These calculated values have been blurred a little, so none is exact

compound & system & functional & (1-/0) CTL above the VBM [eV] \\
\hline
zircon (ZrSiO$_4$) & nitrogen replacing oxygen & approximate HSE06 & 2.46 \\